Values estimated by a neural network for materials that may not exist.

P63/mmc CuScO2(11-20) on C2/c Nb2O5(001) / ML-r2SCAN+rVV10 (remark: this method failed a lab check) / work of separation: 1.28 J/m²
MgAl<sub>2</sub>O<sub>4</sub>(100)/CuInSe<sub>2</sub>(101) junction / ML-r2SCAN+rVV10 (remark: this method failed a lab check) / work of separation: 1.25 J/m²
K<sub>3</sub>Sb(0001)/InAs(111)A junction / ML-r2SCAN+rVV10 (remark: this method failed a lab check) / work of separation: 0.74 J/m²
LiZn(111)/bcc W(100) junction / ML-r2SCAN+rVV10 (remark: this method failed a lab check) / work of separation: 3.10 J/m²
BaAgSb(10-10)/KAuO<sub>2</sub>(010) junction / ML-r2SCAN+rVV10 (remark: this method failed a lab check) / work of separation: 0.42 J/m²
NbP(001)/SmSF(001) junction / ML-r2SCAN+rVV10 (remark: this method failed a lab check) / work of separation: 2.21 J/m²
YPt<sub>2</sub>(100)/Cr<sub>3</sub>C<sub>2</sub>(101) junction / ML-r2SCAN+rVV10 (remark: this method failed a lab check) / work of separation: 3.58 J/m²
TbAs(100)/Ni(111) junction / ML-r2SCAN+rVV10 (remark: this method failed a lab check) / work of separation: 2.35 J/m²
YSi(001)/Mo(110) junction / ML-r2SCAN+rVV10 (remark: this method failed a lab check) / work of separation: 3.12 J/m²
Ba<sub>2</sub>ZrO<sub>4</sub>(001)/GaP(110) junction / ML-r2SCAN+rVV10 (remark: this method failed a lab check) / work of separation: 0.56 J/m²
R-3m PtCoO2(01-12) on R-3m GeSb2Te4(0001), fit 2 / ML-r2SCAN+rVV10 (remark: this method failed a lab check) / work of separation: 0.68 J/m²
Pm-3m Pd3Sn(110) on Pmmn CuTe(001) / ML-r2SCAN+rVV10 (remark: this method failed a lab check) / work of separation: 1.37 J/m²
C2/m SrBi2O4(100) on Pmn21 Cu2CdGeS4(110) / ML-r2SCAN+rVV10 (remark: this method failed a lab check) / work of separation: 0.36 J/m²
ZnGeP<sub>2</sub>(110)/BiAlO<sub>3</sub>(11-20) junction / ML-r2SCAN+rVV10 (remark: this method failed a lab check) / work of separation: 1.67 J/m²
FeBO<sub>3</sub>(0001)/YAg(100) junction / ML-r2SCAN+rVV10 (remark: this method failed a lab check) / work of separation: 3.92 J/m²
Sr<sub>2</sub>Nb<sub>2</sub>O<sub>7</sub>(010)/SiGe(110) junction / ML-r2SCAN+rVV10 (remark: this method failed a lab check) / work of separation: 1.03 J/m²
P63/mmc MoSe2(0001) on P213 PtAl(111), fit 4 / ML-r2SCAN+rVV10 (remark: this method failed a lab check) / work of separation: 1.09 J/m²
Ta<sub>5</sub>B<sub>6</sub>(010)/Sr(0001) junction / ML-r2SCAN+rVV10 (remark: this method failed a lab check) / work of separation: 2.29 J/m²
PdCoO<sub>2</sub>(01-12)/Ba<sub>3</sub>SiO<sub>5</sub>(112) junction / ML-r2SCAN+rVV10 (remark: this method failed a lab check) / work of separation: 0.73 J/m²
P63/mmc Hf(10-11) on C2/m Ni3Sn4(001) / ML-r2SCAN+rVV10 (remark: this method failed a lab check) / work of separation: 3.39 J/m²
YNiBi(110)/NdGa<sub>2</sub>(0001) junction / ML-r2SCAN+rVV10 (remark: this method failed a lab check) / work of separation: 2.29 J/m²
Ag(111)/Gd<sub>2</sub>O<sub>3</sub>(110) junction / ML-r2SCAN+rVV10 (remark: this method failed a lab check) / work of separation: 0.83 J/m²
SrSn(001)/CaSb<sub>2</sub>O<sub>6</sub>(10-11) junction / ML-r2SCAN+rVV10 (remark: this method failed a lab check) / work of separation: 1.66 J/m²
Cu<sub>2</sub>ZnSiS<sub>4</sub>(010)/rhombohedral BaTiO<sub>3</sub>(11-20) junction / ML-r2SCAN+rVV10 (remark: this method failed a lab check) / work of separation: 0.70 J/m²